# ML estimates for possibly hypothetical materials

ML-r2SCAN+U gives monoclinic As3Cr2O14Pr3 in C2 a bulk modulus of 123 GPa.
ML-r2SCAN+rVV10 predicts that orthorhombic Ga(001) deposited on cubic Gd2O3(110) (remark: this method failed a lab check) has a W_sep of 1.2 J m-2.
ML-r2SCAN+rVV10 with HSE06 band edges predicts that tetragonal InGaSb2(100) [zincblende (110)] on a cubic Bi12SiO20(110) substrate has an E_v(InGaSb2) - E_v(Bi12SiO20) of 2.2 eV.
ML-r2SCAN with HSE06 band edges predicts that VCoSi deposited on Si(001) (remark: this method failed a lab check) has an n-type barrier height of 0.6 eV.
ML-r2SCAN+rVV10 with HSE06 band edges gives SnS2 monolayer supported on Pb(110) (remark: this method failed a lab check) an n-type barrier height of 0.2 eV.
ML-r2SCAN+rVV10 with HSE06 band edges predicts that MoSi2N4 monolayer supported on TiN(100) (remark: this method failed a lab check) has an n-type barrier height of -0.1 eV.
ML-HSE06 hybrid DFT gives amorphous antimony-selenium-sulfur (15 at.% Sb, 80 at.% Se and 5 at.% S) (remark: a learned potential made the glass) a predicted E_g excluding tail states of 1.7 eV.
ML-r2SCAN+rVV10 gives hexagonal BaKSb in P63/mmc a bulk modulus of 25 GPa.
ML-r2SCAN meta-GGA gives BaNbV4Si2Ag2 in R3m a predicted bandgap energy of 0.0 eV.
ML-r2SCAN+rVV10 predicts that hexagonal Zr3Al3C5(0001) deposited on rhombohedral Al4C3(0001) (remark: this method failed a lab check) has a W_sep of 1.5 J m-2.
an ML model of a learned potential predicts that a-Si34.4Y3.4O38.5N23.6 has a ρ of 2.9 g/cm³.
ML-r2SCAN, quasi-harmonic to first order predicts that Na4Zn2Ge2BS9 in I-4 has an average linear CTE at 300 K (r2SCAN) of 17 ×10⁻⁶ K⁻¹.
ML-r2SCAN+rVV10 gives amorphous Ga37Ge22Se41 (remark: a learned potential made the glass) a Young's modulus E of 55 GPa.
ML-HSE06, on the structure from r2SCAN gives ZnTiO3 in R3c an optical dielectric constant ε_∞ calculated with HSE06 of 5.0.
ML-r2SCAN with HSE06's shift predicts that a-Si-La-Na-Al-O (cation ratio Si:La:Na:Al = 28:26:24:22) (remark: a learned potential made the glass; this method failed a lab check) has a predicted optical band gap E_g from the Tauc plot of 6.0 eV.
ML-r2SCAN meta-GGA gives La2Mn4AuAs3 in P-4m2 a predicted bandgap energy of 0.0 eV.
ML-r2SCAN meta-GGA gives the (10-1) triclinic Ag5In2Zn2 surface in P-1 an electron work function of 4.2 eV.
ML-r2SCAN+rVV10 predicts that trigonal AcLi2RbSb2 in P-3m1 has a predicted bandgap energy of 1.1 eV.
ML-r2SCAN+U and HSE06 gives ErCoO3 in Pnma an ε_s of 14.
ML-r2SCAN meta-GGA predicts that the (511) surface of Tc8MnGa in Cmmm has an electron work function of 4.7 eV.
ML-r2SCAN+rVV10 predicts that monolayer SnS2 on Os(0001) has a work of adhesion W_adh for rigid separation of 5.9 J m-2.
ML-r2SCAN meta-GGA gives amorphous iron-nickel-phosphorus (48 at.% Fe, 12 at.% Ni and 40 at.% P) (remark: a learned potential made the glass) a ρ of 6.4 g/cm³.
ML-r2SCAN+rVV10 gives CaAg3Pt2 in C2/m a bulk modulus of 114 GPa.
ML-r2SCAN meta-GGA gives cobalt-molybdenum-boron metallic glass (72 at.% Co, 9 at.% Mo and 19 at.% B) (remark: a learned potential made the glass) a formation energy relative to the pure elements of 0.1 eV/atom.
ML-r2SCAN with HSE06's shift gives a-Ti-Pb-Zr-O (cation ratio Ti:Pb:Zr = 46:27:27) (remark: a learned potential made the glass; this method failed a lab check) a predicted optical band gap E_g from the Tauc plot of 3.7 eV.
ML-r2SCAN meta-GGA predicts that cubic AgAlCs2F6 in Fm-3m has a r2SCAN-calculated ε_inf of 2.4.
ML-r2SCAN meta-GGA predicts that monoclinic Co2SiZr2 in C2/c (remark: without LO-TO splitting) has a highest-frequency Γ mode without LO–TO splitting of 348 cm^-1.
ML-r2SCAN+rVV10 predicts that TiS3 monolayer supported on ZrC(100) has a work of adhesion W_adh for rigid separation of 0.7 J m-2.
ML-HSE06 hybrid DFT predicts that Bi-site Sn in cubic Au3Bi4Sm3 in I-43d (remark: further charges may be stable; 4f levels left out) has a trap level E_t − E_v (0/−1) of 0.0 eV.
ML-r2SCAN meta-GGA predicts that monoclinic CaInPd2 in P21/m has a bulk modulus of 75 GPa.
ML-r2SCAN meta-GGA gives tetragonal AuCu4Zn5 in P4/mmm a plasma energy of 8.8 eV.
ML-r2SCAN+rVV10 with HSE06 band edges gives the cubic MgAg(111)/monoclinic ZrSe3(001) interface (remark: this method failed a lab check) an n-type barrier height of 0.2 eV.